compound & symmetry & system & method & remark & defect formation energy E^f for a mid-gap Fermi level [eV] \\
\hline
Sm4Li5Si4O16F & I-4 & P dopant on a Si site, at the defect's most favorable μ limit & ML-r²SCAN with HSE06 band edges & further charges may be stable & -0.45 \\
Ga3O3(PO4) & R3m & Si on Ga's site, in the growth that favours it most & ML-r²SCAN with HSE06 band edges & further charges may be stable & 0.07 \\